ML-r2SCAN+rVV10 gives the tetragonal AlInAs2(100) [zincblende (110)]/rhombohedral Bi2GeTe4(0001) interface (remark: this method failed a lab check) a work of interfacial separation of 0.3 J/m². ML-r2SCAN+rVV10 gives Cmcm CaTi2O4(001) on I4/mmm K2MgH4(001), fit 2 (remark: this method failed a lab check) a work of interfacial separation of 0.8 J/m². ML-r2SCAN+rVV10 predicts that the hexagonal Zr3Al3C5(0001)/trigonal Ti6O(0001) interface (remark: this method failed a lab check) has a work of interfacial separation of 3.5 J/m². ML-r2SCAN+rVV10 gives the rhombohedral SrNiF6(10-10)/cubic Co2MnAl(110) interface (remark: this method failed a lab check) a work of interfacial separation of 2.7 J/m².